Approximate values from a learned model for real and hypothetical materials (not simulated directly).

Calculations on a TaN (11-20) (P-62m) contact to PbS (100) with ML-r2SCAN+rVV10 with HSE06 band edges (remark: this method failed a lab check) yield an electron barrier height of 0.59 eV.
Calculations on a MgAg (111) contact to Bi2Te3 (0001) with ML-r2SCAN+rVV10 with HSE06 band edges (remark: this method failed a lab check) yield an electron barrier height of -0.85 eV.
With ML-r2SCAN+rVV10 with HSE06 band edges, we obtain for an Yb (111) contact to In2Se3 (10-10) (remark: this method failed a lab check) an electron barrier height of 0.21 eV.
With ML-r2SCAN+rVV10 with HSE06 band edges, we obtain for a Ta5Si3 (110) contact to cubic HfO2 (110) (remark: this method failed a lab check) an electron barrier height of 1.39 eV.